Estimated by a model fitted to DFT

When Au migration by the vacancy mechanism in SiC (P63mc) (4H, on Si's site, paired with a vacancy of Si, charge +1) is calculated with ML-estimated DFT-HSE06, the migration barrier is 4.83 eV.